Machine-learning estimates for possibly hypothetical materials.

Compound	Symmetry	Case	Method	Surface energy [J/m²]
Zn4V2O9(100) surface	P2_1	-	ML-r²SCAN+rVV10	0.90
Cu(NH3)Br	I213	(110) surface	ML-r²SCAN	0.10
BaMn2Sb	Cm	(11-1) surface	ML-r²SCAN+rVV10	0.77
Ca3RhZn(011) surface	Pmmn	-	ML-r²SCAN	0.62